triclinic GaGe₄N₂H₄F₃ [P1̄, triclinic] by ML-r²SCAN -> r2SCAN gap without the coupling 2.60 eV
BaGaP2N5 [P212121] by ML-r²SCAN -> r2SCAN gap without the coupling 3.84 eV
orthorhombic InFeO₂ [Pmna, orthorhombic] by ML-r²SCAN -> r2SCAN gap without the coupling 0.61 eV
monoclinic SrLa₂O₄ [C2/c, monoclinic] by ML-r²SCAN -> r2SCAN gap without the coupling 4.06 eV
K3ClF2 [Immm] by ML-r²SCAN -> r2SCAN gap without the coupling 6.03 eV
Na2InGaS4 [I-4] by ML-r²SCAN -> r2SCAN gap without the coupling 2.87 eV
triclinic C₁₂Na₁₈CdN₁₀O₁₀P₂ [P1̄, triclinic] by ML-r²SCAN -> r2SCAN gap without the coupling 3.95 eV
C14H20ClSbN2S [P-1] by ML-r²SCAN -> r2SCAN gap without the coupling 3.08 eV
orthorhombic Rb₆Mg₅Pb₈Se₁₆ [Ibam, orthorhombic] by ML-r²SCAN -> r2SCAN gap without the coupling 1.86 eV
monoclinic C₇H₁₄ClNO₂ [Cc, monoclinic] by ML-r²SCAN -> r2SCAN gap without the coupling 5.51 eV
rhombohedral Sr₄Nb₂WO₁₂ [R3m, rhombohedral] by ML-r²SCAN -> r2SCAN gap without the coupling 3.08 eV
orthorhombic MgAlF₅ [Immm, orthorhombic] by ML-r²SCAN -> r2SCAN gap without the coupling 8.06 eV